ML estimates for possibly hypothetical materials (not first-principles results)

Task: estimate the ML-r2SCAN meta-GGA result for the ScRh–ZnS(001) interface.
Answer: interfacial energy γ 0.00 J/m²